Surrogate-model predictions for materials that may not exist:

| Formula | Space group | Method | Result |
|---|---|---|---|
| P4/nmm SnO(001) on Pm-3m Mg3NF3(100) | - | ML-r²SCAN+rVV10 | shortest interatomic distance across the interface 3.12 Å |
| Mo<sub>3</sub>H<sub>5</sub>Se<sub>6</sub>F<sub>10</sub> | R-3 | ML-r²SCAN shifted to the HSE06 gap | predicted absorption onset energy minus bandgap 0.115 eV |
| Tl2MnF4 | I4/mmm | ML-r²SCAN+U | splitting between the top valence band and the next same-spin band 0.105 eV |
| TiRu<sub>5</sub>C<sub>6</sub> | C2/m | ML-r2SCAN | α<sub>s</sub> (opaque sample) 43.0 % |
| PmAuBr<sub>3</sub> | I4/mmm | ML-r²SCAN+rVV10 and r²SCAN | max. polar LO freq. 205 1/cm |
| junction between GaAs<sub>1−x</sub>P<sub>x</sub> (x = 0.1875) and In<sub>x</sub>Ga<sub>1−x</sub>P (x = 0.25) grown on Al<sub>0.4375</sub>Ga<sub>0.5625</sub>P(110) | - | ML-HSE06 + spin-orbit coupling | predicted bandgap of In<sub>0.25</sub>Ga<sub>0.75</sub>P 1.80 eV |
| Ca2Ir4ZnAs3 | P-4m2 | ML-r2SCAN | SOC-corrected cohesive energy 4.61 eV per atom |
| Ge<sub>3</sub>Pd<sub>3</sub>RuRh | P2/m | ML-r2SCAN | ε′(633 nm) 2.5 |
| Ca3Y3Ge4 | Amm2 | ML-r2SCAN | energy of the lowest plasmon mode 13.8 eV |
| ScHfSb | I4/mmm | ML-r2SCAN | ρλ along the worst axis 22.6 ×10⁻¹⁶ Ω m² |
| SrAgF<sub>3</sub> | Pnma | ML-r2SCAN | VB1–VB2 splitting 0.000 eV |
| MgZr3RuRh | Imm2 | ML-r2SCAN | stiffness coefficient c<sub>33</sub> 182 GPa |
| Ba<sub>2</sub>SrCaAu | P4/mmm | ML-r2SCAN | α<sub>s</sub> (opaque sample) 36.8 % |
| CaAgZnAl | F-43m | ML-r2SCAN | imaginary part of the interband dielectric function at 1 eV 32.5 |
| Ba<sub>3</sub>Zn<sub>6</sub>As<sub>2</sub>At<sub>6</sub>Se<sub>3</sub> | P-1 | ML-DD-r²SCANH with spin-orbit coupling | bandgap difference (lowest direct − fundamental, DD-r2SCANH) 0.006 eV |
| Y<sub>2</sub>V<sub>3</sub>Al | P-3 | ML-r2SCAN | average imaginary part of the interband relative permittivity (800–2500 nm) 37.7 |